Machine-learning estimates, not calculations

surrogate r2SCAN+rVV10 run on P-4m2 InGaP2(100) [zincblende (110)] on Cmce BaB2Se6(001) finished: work of interfacial separation = 0.29 J/m²
surrogate r2SCAN+rVV10 run on C2/m TiO(201) on Fm-3m Al(100) finished: work of interfacial separation = 2.05 J/m²
surrogate r2SCAN+rVV10 run on hexagonal PtSn(10-10) on an orthorhombic BaCO3(001) substrate (remark: this method failed a lab check: work of separation) finished: work of interfacial separation = 0.63 J/m²